# Properties predicted by machine learning for possibly hypothetical materials (not calculations)

Calculations on the LaCu$_2$(10$\bar{1}$1)/hexagonal Co(10$\bar{1}$0) interface with ML-r²SCAN+rVV10 (remark: this method failed a lab check) yield a work of separation of 3.1 J/m².